{"formula": "LiTlHgZnS4", "sg": "I-4, #82", "xc": "ML-r²SCAN+rVV10, without spin-orbit coupling, over all directions", "mean electron mass [electron masses]": 0.191}
{"formula": "YWN3", "sg": "R3c, #161", "xc": "ML-DFT-r2SCAN", "electronic permittivity by r2SCAN": 10.6}
{"formula": "interface of CdSe with HgCdSe (Hg content 18.75%) (substrate: CdTe(001))", "xc": "ML-HSE06 + SOC", "remark": "this method failed a lab check", "hole barrier from the first layer into the second [eV]": -0.10}
{"formula": "Y3Au2/AlN(0001)", "xc": "ML-DFT-r2SCAN", "interface energy [J/m²]": 1.23}
{"formula": "Sr3MgN3H", "sg": "Cmcm, #63", "xc": "ML-r²SCAN+rVV10", "energy of formation [eV per atom]": -0.79}
{"formula": "Sm3Cu3Sb4", "sg": "I-43d, #220", "case": "hydrogen in an interstitial position (H_i)", "xc": "an ML model of the study of a defect (r²SCAN, against HSE06's band edges)", "remark": "further charges may be stable", "defect's formation energy in mid-gap, under the growth that favours it [eV]": 1.47}
{"formula": "non-crystalline Hf0.91Si0.06La0.03O1.98", "xc": "ML-r²SCAN+rVV10", "remark": "a learned potential made the glass", "density [g/cm³]": 8.98}
{"formula": "Mo3H4Se6F2", "sg": "Cmcm, #63", "xc": "ML-r²SCAN and r²SCAN+rVV10", "static permittivity": 8.7}
{"formula": "Cu2HgGeS4(001) (I-42m) deposited on NiSi3P4(102) (I-42m)", "xc": "ML-r²SCAN+rVV10 with HSE06 band edges", "valence offset (film less substrate) [eV]": -0.10}
{"formula": "nickel pyrovanadate", "sg": "P2_1/c, #14", "case": "vanadium self-interstitial", "xc": "ML-r²SCAN with HSE06 band edges", "remark": "further charges may be stable", "transition level above valence band (+1/0) [eV]": 2.81}
{"formula": "non-crystalline Zr0.58Ti0.23Bi0.19O1.91", "xc": "ML-r²SCAN+rVV10", "remark": "a learned potential made the glass", "density [g/cm³]": 5.90}
{"formula": "LaMn2NTe2", "sg": "Imm2", "case": "Mn on N's site", "xc": "ML-r²SCAN with HSE06 band edges", "remark": "further charges may be stable", "transition level above valence band (0/-1) [eV]": 1.14}
{"formula": "non-crystalline SiTiOx (Si:Ti = 76:24)", "xc": "ML-DFT-HSE06", "remark": "a learned potential made the glass", "predicted gap with tail states [eV]": 5.01}
{"formula": "BaCaSiO4", "sg": "P3, #143", "xc": "ML-DFT-r2SCAN", "hole mass [m_e]": 8.3}
{"formula": "Mo8P5/ZnSe(110)", "xc": "ML-r²SCAN with HSE06 band edges", "remark": "this method failed a lab check", "electron barrier [eV]": 0.99}
{"formula": "ThP(100) (Fm-3m) on an AlGaN2(010) (Pmc2_1) [wurtzite (10-10)] substrate", "xc": "ML-r²SCAN+rVV10 with HSE06 band edges", "remark": "this method failed a lab check", "electron barrier [eV]": 1.74}